MgGeBiO₄F's ML-estimated volume per atom is 12.67 Å³ per atom.